Estimated by a model fitted to DFT

Task: estimate the surrogate HSE06 result for the nearest-neighbour configuration of Ba at a site normally held by C and a single S atom replacing Si in 3C-SiC (remark: shallow levels aren't counted).
Answer: charge transition level (+1/0) below the conduction band minimum 0.52 eV